crystal, space group, functional, result
TaNbGe3Pt13Rh, R3m, ML-r²SCAN, plasma frequency 2.6 eV
Ca6Zr4Sc12B9O8, P3m1, ML-r²SCAN, plasma frequency 2.0 eV
InSc2Ni2, Cmcm, ML-r²SCAN, plasma frequency 3.7 eV
Na6CuAg2, C2/m, ML-r²SCAN, plasma frequency 4.8 eV
La2Ni3Rh, C2/m, ML-r²SCAN, plasma frequency 2.6 eV
CaZnZr4, Cmcm, ML-r²SCAN, plasma frequency 2.4 eV
K3In8Ga6TeAu, I4/mmm, ML-r²SCAN, plasma frequency 3.3 eV
MoAg8, I4/mmm, ML-r²SCAN, plasma frequency 4.3 eV
MgPt2Ni2, R-3m, ML-r²SCAN, plasma frequency 5.3 eV
La5Pd3, I4/mcm, ML-r²SCAN, plasma frequency 2.3 eV
MgAsSe, P4/nmm, ML-r²SCAN+rVV10, plasma frequency 5.5 eV
BiTe2S, Cmcm, ML-r²SCAN, plasma energy in r2SCAN 6.2 eV